Please note that all values here are machine-learned estimates of the indicated method's results, not actual calculations or measurements. Some random noise has been added.

Our ML-predicted r2SCAN estimate of the relaxed work of separation (impurity left on the energetically preferred surface) for a film of Sn(100) on rock salt-type VN(001) with 4.0 atoms/nm² of F at the interface (remark: not checked against measurements) is 0.5 J/m2.
For a vacancy of O next to Cd on Sr's site in tetragonal SrTiO3 (I4/mcm), the E_bind (neutral defects, positive means attraction) at the ML-predicted HSE06 level of theory is 0.6 eV.
Method: ML-predicted HSE06; property: binding energy (positive if they attract) (between neutral defects); structure: the manganese-boron pair ($\mathrm{Mn_{i}}$–$\mathrm{B_{i}}$) in HfO$_{4}$Si (No. 141); value: 1.6 eV.
With the ML-predicted r2SCAN+rVV10 functional, the relaxed work of separation (cost per unit area of detaching the film, with the impurity on the more favourable face) for Hf-ended aluminium diboride-type HfB2(0001) coated with Zr(0001), with 1.14 ML of O at the boundary (remark: this method has passed no lab check, and failed one on pairs that react) works out to 2.8 J/m2.
Note on an extra Al atom between lattice sites where La meets SiGe(001) (remark: an idealized interface): interface segregation energy (referenced to the dopant inside the semiconductor, negative if the best interface site attracts it) with ML-predicted r2SCAN is -2.74 eV.
The table lists the ML-predicted HSE06 binding energy (neutral pair from neutral constituents, > 0 is attractive) for F_i–S_O in α-SnO as 0.2 eV.
For F on C's site next to Pt on Si's site in 4H-SiC (P63mc), ML-predicted HSE06 gives the binding energy (positive if they attract) (between neutral defects) as 4.5 eV.
The ML-predicted r2SCAN functional places the bulk-to-interface segregation energy for the Se-on-Si substitution at the interface between TaB2 and Si(111) (remark: an idealized interface) at -2.1 eV.
